Ta₂AlC–Si(100) interface, with Sc segregation | ML-r2SCAN with HSE06 band edges (remark: this method failed a lab check) | n-type Schottky barrier: 0.23 eV
Sr₀.₅Ba₀.₅TiO₃/KNbO₃ interface, strained to NdGaO₃ (001) | an ML model of a dielectric-dependent hybrid with spin–orbit coupling (remark: this method failed a lab check) | barrier height for holes going from Ba₀.₅Sr₀.₅TiO₃ to KNbO₃: 0.34 eV
Cmcm VB(010) on P-6m2 InSe(0001) | ML-r2SCAN+rVV10 with HSE06 band edges (remark: this method failed a lab check) | n-type Schottky barrier: 0.44 eV
a-S₀.₆₁Se₀.₁₈Si₀.₁₁Ga₀.₁ | ML-HSE06 (remark: a learned potential made the glass) | predicted bandgap without tail states: 2.49 eV
ZrFe3Co16Pt2 (space group P63/mmc) | ML-r²SCAN | electrical resistivity at 300 K: 23.1 uOhm cm
single-layer PtS₂/VTe₂ interface | ML-r2SCAN+rVV10 with HSE06 band edges (remark: this method failed a lab check) | n-type Schottky barrier: 0.74 eV
a-Se₀.₇₁As₀.₂₂Sb₀.₀₄Ge₀.₀₃ | ML-r2SCAN+rVV10 (remark: a learned potential made the glass) | energy of formation from the elements: -0.03 eV per atom
amorphous silicon potassium aluminum boron oxynitride (Si₀.₅₃K₀.₁₈Al₀.₁₅B₀.₁₄O₀.₆₉₆N₀.₅₉₃) | ML-r2SCAN+rVV10 (remark: a learned potential made the glass) | mass density (ρ): 2.57 g/cm3
amorphous SiO₂/HfO₂ with a dipole layer of Y oxide | ML-r²SCAN (remark: a learned potential made the glass; this method failed a lab check; the HfO2 is largely crystalline) | Vth change: -0.389 V
a-Te₀.₅₄In₀.₂₅Al₀.₂₁ | ML-r2SCAN+rVV10 (remark: a learned potential made the glass) | mass density (ρ): 5.14 g/cm3
Fe₂DyBaO₅ (space group No. 51) | ML-r2SCAN+U (remark: without LO-TO splitting) | highest optical phonon frequency at Γ: 655 1/cm
C (space group P63/mmc), dilute Mo solute | ML-r2SCAN+rVV10 | solution energy referenced to the solute's elemental chemical potential: 4.74 eV
a-Zn₀.₄₆Ge₀.₃₃Sn₀.₁₁In₀.₁O₁.₄₉ | ML-r²SCAN (remark: a learned potential made the glass) | DC dielectric constant: 12.0
vanadium(III) oxyfluoride (VOF) (space group No. 59), (0 0 1) slab | ML-r2SCAN+U+rVV10 | surface energy per unit area: 0.34 J/m^2
Ruddlesden-Popper ZrBa₂S₄ | ML-r2SCAN+rVV10 | average electron effective mass: 0.272 m₀
Gd₅Si₃–ZnS(001) interface | ML-r2SCAN with HSE06 band edges (remark: this method failed a lab check; 4f levels left out) | n-type Schottky barrier: 0.79 eV